OK so Ag2Se0.98S0.02 has an ML-estimated transverse sound velocity of 1.3 km/s. OK so MgO6Si2V has an ML-estimated bulk modulus B of 181 GPa. OK so AgBr2K has an ML-estimated energy gap of 3.45 eV. OK so KZn4Sb3 has an ML-estimated resistivity ρ of 74 μΩ cm. OK so CaOs4Si12 has an ML-estimated resistivity ρ of 587 μΩ cm. OK so Sr2.67La0.33Sn1.9Sb1.1Se8 has an ML-estimated Debye temperature θ_D of 160 kelvins. OK so Au0.4B0.6F3 has an ML-estimated energy gap of 4.31 eV. OK so Ti0.83Ta0.17O2 (I41/amd) has an ML-estimated energy gap of 3.13 eV.